1. largely disordered AlRh on amorphous Al2O3 with 4.5 O/nm² between them: ML-r2SCAN (remark: a learned potential made the glass; this method failed a lab check) effective workfunction Φ_eff 4.73 eV
2. HfMg in contact with a-HfO2: ML-r2SCAN (remark: a learned potential made the glass; this method failed a lab check) effective workfunction Φ_eff 3.33 eV
3. BiPt in contact with a-HfO2: ML-r2SCAN (remark: a learned potential made the glass; this method failed a lab check) effective workfunction Φ_eff 4.34 eV
4. crystalline MoAlN2 in contact with a-ZrO2: ML-r2SCAN (remark: a learned potential made the glass; this method failed a lab check) effective workfunction Φ_eff 3.65 eV
5. crystalline Mo3TiC4 on amorphous SiO2: ML-r2SCAN (remark: a learned potential made the glass; this method failed a lab check) effective workfunction Φ_eff 4.27 eV
6. Ca3Au in contact with a-ZrO2: ML-r2SCAN (remark: a learned potential made the glass; this method failed a lab check) effective workfunction Φ_eff 3.55 eV
7. NbTa in contact with a-HfO2: ML-r2SCAN (remark: a learned potential made the glass; this method failed a lab check) effective workfunction Φ_eff 3.74 eV
8. crystalline Re3W in contact with a-ZrO2, with 2 O/nm² at the interface: ML-r2SCAN (remark: a learned potential made the glass; this method failed a lab check) effective workfunction Φ_eff 4.31 eV